Crystal; Space group; Case; Method; Remark; Result
Ga0.8125In0.1875Sb/In0.875Ga0.125As0.8125P0.1875, strained to GaSb (001); -; -; ML-HSE06 + spin-orbit coupling; this method failed a lab check; valence band offset ΔEv (positive if lower in In0.875Ga0.125As0.8125P0.1875) 0.63 eV
non-crystalline SiO2-HfO2 (43 mol% HfO2, balance SiO2); -; -; ML-r2SCAN with HSE06's shift; "a learned potential made the glass; this method failed a lab check"; predicted Tauc gap energy ET 6.08 eV
alpha-aluminum; -; isolated Ir impurity; ML-r2SCAN; -; solution energy relative to the elemental solute -2.21 eV
Ba2PdH4; #139; Pd/H site exchange, charge: 0; ML-r2SCAN; -; close anti-site pair energy 1.78 eV